Surrogate-model predictions

{"compound": "monoclinic IGZO (InGaZnO4)", "space_group": "P2/m, monoclinic", "system": "Sr_Ga–Sb_Zn pair, compositionally ordered alloy", "method": "ML-predicted DFT-HSE06", "remark": "shallow levels aren't counted", "E_CBM - E(2+/0) [eV]": 0.59}
{"compound": "polar orthorhombic hafnia", "space_group": "Pca21, orthorhombic", "system": "S_O–B_Hf pair", "method": "ML-DFT-HSE06", "remark": "shallow levels aren't counted", "E_CBM - E(3+/+) [eV]": 3.93}
{"compound": "zircon-type hafnium silicate", "system": "B_Si–Al_Hf pair", "method": "ML-DFT-HSE06", "remark": "shallow levels aren't counted", "E_CBM - E(0/-) [eV]": 5.64}
{"compound": "sinoite (disilicon dinitride oxide)", "system": "Ta_Si–P_Si pair", "method": "estimated DFT-HSE06", "remark": "shallow levels aren't counted", "E_CBM - E(0/-) [eV]": 1.56}